Rough figures, taken from calculations and perturbed at random.

The approximate DFT-HSE06 prediction for the partitioning energy (bulk Si0.5Ge0.5 minus bulk Si) of an interfacial Pb_Ge or Pb_Si defect in the Si0.5Ge0.5/Si(001) heterostructure (1.69·10¹⁴ at./cm²) (remark: the alloy is an ordered stand-in) is 0.0 eV.
If you need the energy change on moving the impurity from the interior of InP to the interior of In0.5Al0.5As for Si substituting for Al or In at the In0.5Al0.5As/InP(001) interface (1.43·10¹⁴ at./cm²), approximate DFT-r2SCAN gives about 0.2 eV.
For H as an interstitial at the interface of GaAs on Ge(001) (1.55×10¹⁴ per cm²) (remark: another sort of site lies lower), approximate DFT-HSE06 gives the partitioning energy (bulk GaAs minus bulk Ge) as about 0.3 eV.
The energy change on moving the impurity from the interior of GaAs to the interior of In0.5Ga0.5P that approximate DFT-r2SCAN assigns to Sc substituting for Ga or In at the In0.5Ga0.5P/GaAs(001) interface (1.56·10¹⁴ at./cm²) is -0.6 eV.
For the partitioning energy (bulk Si0.5Ge0.5 minus bulk Si) for N in place of Ge or Si at the interface of Si0.5Ge0.5 on Si(110) (1.19×10¹⁴ per cm²) (remark: another sort of site lies lower; the alloy is an ordered stand-in), the approximate DFT-HSE06 value is -0.1 eV.
Method: approximate DFT-HSE06; property: impurity energy in bulk germanium relative to bulk silicon; structure: Zn in place of Ge or Si at the interface of Ge on Si(110) (1.59×10¹⁴ per cm²); value: about -1.08 eV.
Based on approximate DFT-r2SCAN, the partitioning energy (bulk Si0.5Ge0.5 minus bulk Si) for C in place of Ge or Si at the interface of Si0.5Ge0.5 on Si(110) (1.19×10¹⁴ per cm²) (remark: the alloy is an ordered stand-in) is estimated at about -0.10 eV.
For reference, the approximate DFT-HSE06 partitioning energy (bulk Si0.75Ge0.25 minus bulk Si) for Cl in an interfacial interstitial site of the Si0.75Ge0.25/Si(001) heterostructure (1.69·10¹⁴ at./cm²) (remark: the alloy is an ordered stand-in) is about -0.14 eV.
This section concerns Tl in place of Ge or Si at the interface of Si on Si0.75Ge0.25(001) (1.66×10¹⁴ per cm²) (remark: the alloy is an ordered stand-in), whose partition energy ΔE (in Si − in Si0.75Ge0.25) in approximate DFT-r2SCAN is 0.2 eV.
For a system consisting of Te in place of Ge or Si at the interface of Ge on Si(110) (1.59×10¹⁴ per cm²), the approximate DFT-r2SCAN impurity energy in bulk germanium relative to bulk silicon is -0.15 eV.
Entry for an interfacial Pb_Ge or Pb_Si defect in the Si0.75Ge0.25/Si(001) heterostructure (1.69·10¹⁴ at./cm²) (remark: the alloy is an ordered stand-in): approximate DFT-HSE06 partitioning energy (bulk Si0.75Ge0.25 minus bulk Si) = -0.1 eV.
We consider C in place of Ge or Si at the interface of Si0.5Ge0.5 on Si(001) (1.69×10¹⁴ per cm²) (remark: the alloy is an ordered stand-in), for which the approximate DFT-r2SCAN partitioning energy (bulk Si0.5Ge0.5 minus bulk Si) is about 0.13 eV.
What does approximate DFT-HSE06 give for the partitioning energy (bulk Si0.75Ge0.25 minus bulk Si) of an interfacial Tl_Ge or Tl_Si defect in the Si0.75Ge0.25/Si(001) heterostructure (1.69·10¹⁴ at./cm²) (remark: the alloy is an ordered stand-in)? -0.21 eV.
The approximate DFT-HSE06 number for the partitioning energy (bulk Si0.5Ge0.5 minus bulk Ge) of arsenic replacing germanium or silicon at the interface of Si0.5Ge0.5 grown on (001)-oriented germanium (1.55·10¹⁴ at./cm²) (remark: the alloy is an ordered stand-in) is about -0.2 eV.
Q: What is the approximate DFT-HSE06 partitioning energy (bulk Si0.75Ge0.25 minus bulk Si) for H in an interfacial interstitial site of the Si0.75Ge0.25/Si(001) heterostructure (1.69·10¹⁴ at./cm²) (remark: the alloy is an ordered stand-in)? A: about 0.16 eV.
